Approximate values: calculated results with some random noise added.

According to approximate r2SCAN+rVV10 with HSE06 band edges, the conduction band offset Ec(In2Se3-tet) − Ec(GaS) for monolayer In2Se3-tet stacked on monolayer GaS equals about -0.7 eV.
Within the approximate r2SCAN+rVV10 with HSE06 band edges approximation, the conduction band offset Ec(PtSeTe) − Ec(WTeS) for monolayer PtSeTe stacked on monolayer WTeS takes the value about 0.22 eV.
For the conduction band offset Ec(MoSeS) − Ec(Mo0.75W0.25S2) of monolayer MoSeS stacked on monolayer Mo0.75W0.25S2, approximate r2SCAN+rVV10 with HSE06 band edges yields about -0.3 eV.
The approximate r2SCAN+rVV10 with HSE06 band edges prediction for the conduction band offset Ec(SnS2) − Ec(BiTeBr) of monolayer SnS2 stacked on monolayer BiTeBr is about 0.24 eV.
[approximate r2SCAN+rVV10 with HSE06 band edges] The conduction band offset Ec(antimonene) − Ec(In2Se3-tet) for monolayer antimonene stacked on monolayer In2Se3-tet is about 0.62 eV.
Here the conduction band offset Ec(MoTeSe) − Ec(MoSSe) for MoTeSe on MoSSe is given by approximate r2SCAN+rVV10 with HSE06 band edges as -0.70 eV.
In approximate r2SCAN+rVV10 with HSE06 band edges, the conduction band offset Ec(PtS2) − Ec(HfSeS) associated with monolayer PtS2 stacked on monolayer HfSeS is about 0.19 eV.
Result for SnS on In2Se3-down, approximate r2SCAN+rVV10 with HSE06 band edges level, conduction band offset Ec(SnS) − Ec(In2Se3-down): about 1.31 eV.
With the approximate r2SCAN+rVV10 with HSE06 band edges functional, the conduction band offset Ec(arsenene) − Ec(Sb2Te3) for monolayer arsenene stacked on monolayer Sb2Te3 works out to about 1.59 eV.
We report the approximate r2SCAN+rVV10 with HSE06 band edges conduction band offset Ec(MoTe2) − Ec(WTeS) for monolayer MoTe2 stacked on monolayer WTeS as about 0.94 eV.
With approximate r2SCAN+rVV10 with HSE06 band edges, the conduction band offset Ec(GaSe) − Ec(MoSe2) for monolayer GaSe stacked on monolayer MoSe2 is 0.65 eV.
For monolayer LaOBr stacked on monolayer ZrNCl, the approximate r2SCAN+rVV10 with HSE06 band edges conduction band offset Ec(LaOBr) − Ec(ZrNCl) is 2.39 eV.
Result for monolayer Mo0.75W0.25Te2 stacked on monolayer HfSe2, approximate r2SCAN+rVV10 with HSE06 band edges level, conduction band offset Ec(Mo0.75W0.25Te2) − Ec(HfSe2): about 1.48 eV.
Note on monolayer WTe2 stacked on monolayer MoS2: conduction band offset Ec(WTe2) − Ec(MoS2) with approximate r2SCAN+rVV10 with HSE06 band edges is 0.7 eV.
Estimated conduction band offset Ec(ZrNBr) − Ec(WSi2N4) for ZrNBr on WSi2N4 (approximate r2SCAN+rVV10 with HSE06 band edges): -1.11 eV.
Turning to AlOCl on MgI2, the approximate r2SCAN+rVV10 with HSE06 band edges conduction band offset Ec(AlOCl) − Ec(MgI2) amounts to about 1.11 eV.
Within the approximate r2SCAN+rVV10 with HSE06 band edges approximation, the conduction band offset Ec(HfS2) − Ec(Mo0.75W0.25Se2) for HfS2 on Mo0.75W0.25Se2 takes the value about -1.07 eV.
